Estimates for ideal, clean interfaces

Task: estimate the ML-estimated r2SCAN+rVV10 result for a tetragonal CoPt (100)/cubic BaSnO₃ (100) stack (remark: this method failed a lab check: work of separation).
Answer: work of interfacial separation 2.22 J/m2

Task: estimate the ML-estimated r2SCAN+rVV10 result for a cubic Ta₃Al₂C (100)/cubic Cs₂TeCl₆ (110) stack (remark: this method failed a lab check: work of separation).
Answer: work of interfacial separation 1.38 J/m2

Q: What does ML-estimated r2SCAN+rVV10 give for an orthorhombic SrZnO₂ (100)/trigonal AgScSe₂ (0001) stack?
A: The work of interfacial separation is 1.03 J/m2.

Q: What does ML-estimated r2SCAN+rVV10 give for an orthorhombic Cu₂SnTe₃ (101)/rhombohedral BiI₃ (0001) stack (remark: this method failed a lab check: work of separation)?
A: The work of interfacial separation is 0.28 J/m2.

Task: estimate the ML-estimated r2SCAN+rVV10 result for P3121 BaZnO2(01-12) on F-43m ScNiSb(100).
Answer: work of interfacial separation 1.79 J/m2

Task: estimate the ML-estimated r2SCAN+rVV10 result for R-3m MoB2(10-11) on Cmcm TaB(010).
Answer: work of interfacial separation 5.24 J/m2

Task: estimate the ML-estimated r2SCAN+rVV10 result for Cmcm ScGe(010) on F-43m Li2AgSb(110) (remark: this method failed a lab check: work of separation).
Answer: work of interfacial separation 1.17 J/m2

Q: What does ML-estimated r2SCAN+rVV10 give for a tetragonal NbAs (103)/cubic HoRh (110) stack?
A: The work of interfacial separation is 2.58 J/m2.

Q: What does ML-estimated r2SCAN+rVV10 give for I4/mmm NbGa3(001) on Fm-3m Co2FeSi(100)?
A: The work of interfacial separation is 4.42 J/m2.

Task: estimate the ML-estimated r2SCAN+rVV10 result for La(001) on NbC(001) (rock salt structure) (remark: this method has passed no lab check, and failed one on pairs that react).
Answer: work of separation (WoS) 2.22 J/m2

Task: estimate the ML-estimated r2SCAN+rVV10 result for P63/mmc AuSn(10-10) on P63/m Nb3Se4(11-20).
Answer: work of interfacial separation 0.7 J/m2

Q: What does ML-estimated r2SCAN+rVV10 give for a cubic K₂Se (111)/tetragonal Ag₄SiO₄ (110) stack?
A: The work of interfacial separation is 1.04 J/m2.

Q: What does ML-estimated r2SCAN+rVV10 give for a hexagonal MoC (101̄1)/tetragonal TiGa₃ (001) stack?
A: The work of interfacial separation is 4.14 J/m2.

Q: What does ML-estimated r2SCAN+rVV10 give for a hexagonal MnAs (101̄0)/TiO₂ (101) [P4₂/mnm] stack (remark: this method failed a lab check: work of separation)?
A: The work of interfacial separation is 0.54 J/m2.

Q: What does ML-estimated r2SCAN+rVV10 give for a cubic Co₂MnAl (100)/monoclinic MoO₂ (010) stack?
A: The work of interfacial separation is 2.9 J/m2.

Task: estimate the ML-estimated r2SCAN+rVV10 result for the Co (0001)–B-terminated TiB₂ (0001) interface (remark: this method has passed no lab check, and failed one on pairs that react).
Answer: work of separation (WoS) 5.17 J/m2

Q: What does ML-estimated r2SCAN+rVV10 give for the Sn (100)–ThO₂ (110) interface (remark: this method failed a lab check: a work of adhesion's change between two substrates)?
A: The work of separation (WoS) is 0.62 J/m2.

Q: What does ML-estimated r2SCAN+rVV10 give for Fddd TiSi2(010) on Cmc21 BaZnF4(010) (remark: this method failed a lab check: work of separation)?
A: The work of interfacial separation is 0.7 J/m2.

Task: estimate the ML-estimated r2SCAN+rVV10 result for Fm-3m ScSe(100) on I4mm Pb2ZrTiO6(110) [perovskite (100)] (remark: this method failed a lab check: work of separation).
Answer: work of interfacial separation 0.9 J/m2

Q: What does ML-estimated r2SCAN+rVV10 give for a cubic TbZn (100)/orthorhombic In₄Se₃ (100) stack (remark: this method failed a lab check: work of separation)?
A: The work of interfacial separation is 2.72 J/m2.

Q: What does ML-estimated r2SCAN+rVV10 give for P6/mmm HfB2(0001) on Fm-3m Ir2P(110)?
A: The work of interfacial separation is 5.64 J/m2.

Q: What does ML-estimated r2SCAN+rVV10 give for Fm-3m Rh(100) on P42/mmc PtS(101) (remark: this method failed a lab check: work of separation)?
A: The work of interfacial separation is 2.78 J/m2.

Task: estimate the ML-estimated r2SCAN+rVV10 result for an orthorhombic AlInN₂ (100) [wurtzite (11-20)]/tetragonal Si₃Ge (110) [diamond structure (100)] stack.
Answer: work of interfacial separation 2.32 J/m2

Task: estimate the ML-estimated r2SCAN+rVV10 result for a hexagonal Nb₄AlC₃ (0001)/cubic NaCl (110) stack (remark: this method failed a lab check: work of separation).
Answer: work of interfacial separation 0.62 J/m2

Task: estimate the ML-estimated r2SCAN+rVV10 result for the CoAl (110)–Si-terminated Mo₅Si₃ (110) interface (remark: this method has passed no lab check, and failed one on pairs that react).
Answer: work of separation (WoS) 3.59 J/m2

Q: What does ML-estimated r2SCAN+rVV10 give for I4/mmm Y2BiO2(001) on P-6m2 NbN(10-10)?
A: The work of interfacial separation is 2.87 J/m2.

Task: estimate the ML-estimated r2SCAN+rVV10 result for P6/mmm LaZn5(0001) on Cmcm ScGe(010).
Answer: work of interfacial separation 2.01 J/m2

Task: estimate the ML-estimated r2SCAN+rVV10 result for an orthorhombic K₂S₃ (100)/monoclinic LiTa₃O₈ (110) stack.
Answer: work of interfacial separation 0.56 J/m2

Task: estimate the ML-estimated r2SCAN+rVV10 result for an orthorhombic RuGa₂ (001)/rhombohedral RbNdS₂ (101̄4) stack.
Answer: work of interfacial separation 0.87 J/m2

Task: estimate the ML-estimated r2SCAN+rVV10 result for a tetragonal Co₂B (110)/cubic YAg (110) stack.
Answer: work of interfacial separation 3.92 J/m2

Q: What does ML-estimated r2SCAN+rVV10 give for a cubic LaMg (110)/hexagonal RhTe (101̄0) stack?
A: The work of interfacial separation is 2.48 J/m2.

Q: What does ML-estimated r2SCAN+rVV10 give for Pmn21 WTe2(001) on P63/mmc Ru(10-10)?
A: The work of interfacial separation is 1.66 J/m2.